## two-layer CdAlCl₄
ML-r2SCAN+rVV10 results
remark: this method failed a lab check
separation work: 0.17 J/m2

## bilayer GeTe
ML-r2SCAN+rVV10 results
remark: this method failed a lab check
separation work: 0.34 J/m2

## two-layer Cr₃S₄
ML-r2SCAN+rVV10 results
remark: this method failed a lab check
separation work: 0.37 J/m2

## two-layer Nb₂AgO₄
ML-r2SCAN+rVV10 results
remark: this method failed a lab check
separation work: 0.43 J/m2

## two-layer SnCPH₃O₃
ML-r2SCAN+rVV10 results
remark: this method failed a lab check
separation work: 0.21 J/m2

## bilayer LuS3
ML-r2SCAN+rVV10 results
remark: this method failed a lab check
separation work: 0.35 J/m2

## two-layer Sr₂FeO₃Br
ML-r2SCAN+rVV10 results
remark: this method failed a lab check
separation work: 0.32 J/m2

## two-layer ScAgTi₂Se₆
ML-r2SCAN+rVV10 results
remark: this method failed a lab check
separation work: 0.32 J/m2

## two-layer ThS₃
ML-r2SCAN+rVV10 results
remark: this method failed a lab check
separation work: 0.28 J/m2

## bilayer Ta2AgS4
ML-r2SCAN+rVV10 results
remark: this method failed a lab check
separation work: 0.40 J/m2

## two-layer ScCl₃
ML-r2SCAN+rVV10 results
remark: this method failed a lab check
separation work: 0.16 J/m2

## bilayer FeTe
ML-r2SCAN+rVV10 results
remark: this method failed a lab check
separation work: 0.32 J/m2

## bilayer PbI2Se4
ML-r2SCAN+rVV10 results
remark: this method failed a lab check
separation work: 0.27 J/m2

## bilayer BaPSe3
ML-r2SCAN+rVV10 results
remark: this method failed a lab check
separation work: 0.25 J/m2

## two-layer TaNi₂Te₂
ML-r2SCAN+rVV10 results
remark: this method failed a lab check
separation work: 0.37 J/m2

## two-layer TaFeTe₄
ML-r2SCAN+rVV10 results
remark: this method failed a lab check
separation work: 0.36 J/m2

## two-layer CaO
ML-r2SCAN+rVV10 results
remark: this method failed a lab check
separation work: 0.40 J/m2

## two-layer FeF₃
ML-r2SCAN+rVV10 results
remark: this method failed a lab check
separation work: 0.35 J/m2

## two-layer NbTi₄I
ML-r2SCAN+rVV10 results
remark: this method failed a lab check
separation work: 0.39 J/m2

## two-layer CaHCl
ML-r2SCAN+rVV10 results
remark: this method failed a lab check
separation work: 0.36 J/m2

## two-layer BaBiTe₂F
ML-r2SCAN+rVV10 results
remark: this method failed a lab check
separation work: 0.31 J/m2

## two-layer Li₂MoS₄
ML-r2SCAN+rVV10 results
remark: this method failed a lab check
separation work: 0.19 J/m2

## La₂GeI₂ bilayer (space group No. 166)
ML-r2SCAN+rVV10 results
remark: this method failed a lab check
separation work: 0.20 J/m2

## two-layer ZrI₂
ML-r2SCAN+rVV10 results
remark: this method failed a lab check
separation work: 0.25 J/m2